Predictions of a model fitted to DFT for real and hypothetical materials (not calculations)

ML-r2SCAN run on hexagonal PtTa3S6 (P63/mcm) finished: phonon free energy at 200 K = 27 meV/atom
ML-r2SCAN run on Rb3MnH5 (I4/mcm) finished: phonon free energy at 1000 K = -281 meV/atom
ML-r2SCAN+rVV10 run on BaMgBi3 (Pmn21) finished: formation energy per atom including spin-orbit coupling = -0.5 eV atom⁻¹
ML-r2SCAN run on triclinic Al4Zn2B2S11 (P-1) finished: pressure derivative of the band gap = -26 meV/GPa
ML-r2SCAN run on cubic MgGa26N27 (F-43m) finished: 633 nm reflectance = 11 %
ML-r2SCAN+rVV10 run on monoclinic HgAl2F8 (C2/c) finished: stiffness coefficient c44 = 29 GPa
ML-r2SCAN+rVV10 run on tetragonal GaSn2As (I-42d) finished: modulus of hydrostatic compression = 55 GPa
ML-r2SCAN run on LaY7Ga24Bi2 (I4mm) finished: C_abs/V of a small sphere in water (400–700 nm) = 10 μm²/μm³
ML-r2SCAN+rVV10 run on monoclinic RaSn2Cl6 (C2/m) finished: estimated minimum vertical band gap in the presence of SOC = 3.5 eV
ML-r2SCAN run on orthorhombic YBaC (Cmm2) finished: ε″ (interband, 0.75 eV) = 11
ML-r2SCAN run on trigonal Ba5Mn5S14 (P-3m1) finished: μ0M = 0.16 T
ML-r2SCAN+rVV10 run on trigonal Na3TlCl6 (P-31c) finished: net spin moment = 0.00 μ_B/atom
ML-r2SCAN+rVV10 shifted to the HSE06 gap run on trigonal AgInAs2Se6 (P-31c) finished: long-wavelength refractive index = 3.0
ML-r2SCAN run on monoclinic BaGeO3(011) surface (P21/c), from the bulk band edges finished: electron affinity = 1.1 eV
ML-r2SCAN run on hexagonal CaY13Ti2Se12 (P63mc) finished: 550 nm reflectance = 42 %
ML-r2SCAN run on rhombohedral NiCo3Al4 (R3) finished: 450 nm reflectance = 41 %